Estimates, from a fitted model

# ML-estimated electrical resistivity [μΩ-cm]; ML-estimated formation enthalpy [eV/atom]; ML-estimated bulk modulus [GPa]; ML-estimated thermal conductivity [W m⁻¹ K⁻¹]; ML-estimated volume per atom [Å³]
Ge2Rh: 60, -0.41, 151, 15.2, 15.90
Mg₂Pt₃: 10, -0.69, 160, 73, 15.52
Mo4As3: 80, -0.29, 155, 14.8, 16.49
B₃CuN (Pm3̄m): 39, -0.21, 171, 30.3, 8.64
ErY₂: 90, -0.08, 42.2, 10.4, 32.1
Ca₃In₁₃Ir₄: 34, -0.42, 83, 23.0, 22.1
Ni₆NdGe₆: 59, -0.45, 143, 14.6, 14.19
YFe: 110, -0.05, 72, 10.7, 20.6
Ca₅Zn₃Ni₂Ge₅: 48, -0.58, 62, 17.4, 20.3
Ti0.03Y0.97B2: 30, -0.78, 166, 41.0, 12.06
Fe2AlGe2: 170, -0.20, 130, 3.16, 13.82
LuAsNi: 120, -1.04, 118, 2.90, 17.09
EuSiPd: 110, -0.88, 78, 9.6, 21.8
La₃Ni₀.₄Fe₁.₆B₂N₂.₉₂: 200, -1.13, 137, 3.08, 14.62
CaPtNi₃: 28, -0.34, 134, 28.8, 14.94
BrRh₂Si₂: 59, -0.73, 91, 14.0, 17.04